Estimates for ideal, clean interfaces

Crystal  Method  Remark  Separation work [J/m^2]
cubic Ir(110) covered by α-V3S(110)  surrogate r²SCAN+rVV10  -  4.58
tetragonal MoO2(100) covered by tetragonal Ta2B(001)  surrogate r²SCAN+rVV10  -  3.69
F-43m ZnSe(100) on Fd-3m ZnAl2O4(100)  surrogate r²SCAN+rVV10  -  1.91
Fm-3m Al(111) on Pm-3m Ca3BiN(110)  surrogate r²SCAN+rVV10  this method failed a lab check: work of separation  0.86
F-43m NiMnSb(111) on Pm-3n Mo3Si(111)  surrogate r²SCAN+rVV10  -  4.45
Fm-3m YSb(100) on R-3m RbNdS2(10-14)  surrogate r²SCAN+rVV10  this method failed a lab check: work of separation  0.89
rhombohedral Ni3Se2(10-11) covered by AlB2-type YbSi2(10-11)  surrogate r²SCAN+rVV10  -  1.34
tetragonal NbAs(101) covered by orthorhombic Nb5B6(010)  surrogate r²SCAN+rVV10  -  3.68
α-B6O(01-12) covered by tetragonal SrCu2O2(100)  surrogate r²SCAN+rVV10  -  2.38
Fm-3m Co(111) on P63/m PrBr3(10-10)  surrogate r²SCAN+rVV10  this method failed a lab check: work of separation  0.58
P42/mnm MgTa2O6(100) on Immm Na2PtO2(001)  surrogate r²SCAN+rVV10  -  1.41
monoclinic TaSb2(001) covered by hexagonal Mo2GaC(0001)  surrogate r²SCAN+rVV10  -  4.45
body-centered tetragonal In(001) covered by ZrSi2-type HfGe2(001)  surrogate r²SCAN+rVV10  -  1.31
rhombohedral Sb2TeSe2(0001) covered by hexagonal WS2(0001)  surrogate r²SCAN+rVV10  -  0.3
tetragonal InGaAs2(100) [zincblende (110)] covered by orthorhombic InS(100)  surrogate r²SCAN+rVV10  -  0.76
tetragonal W5Si3(110) covered by hcp Er(0001)  surrogate r²SCAN+rVV10  -  3.72
monoclinic BaTi2O5(10-1) covered by cubic LaH2(110)  surrogate r²SCAN+rVV10  this method failed a lab check: work of separation  1.91
tetragonal SrNb4O6(001) covered by tetragonal V5Si3(100)  surrogate r²SCAN+rVV10  -  2.2
P4/mmm TaRu(101) on C2/m Zn2V2O7(110)  surrogate r²SCAN+rVV10  this method failed a lab check: work of separation  2.46
cubic MgPd(111) covered by tetragonal NbPd3(101)  surrogate r²SCAN+rVV10  -  3.67
rock-salt HoS(100) covered by cubic LaZn(110)  surrogate r²SCAN+rVV10  -  1.36
antiperovskite Sr3BiN(110) covered by cubic AcH2(110)  surrogate r²SCAN+rVV10  this method failed a lab check: work of separation  1.06
orthorhombic BaZnF4(010) covered by orthorhombic LaYO3(100)  surrogate r²SCAN+rVV10  -  0.96
Fm-3m Au(111) on Fd-3m Si(110)  surrogate r²SCAN+rVV10  this method failed a lab check: work of separation  2.5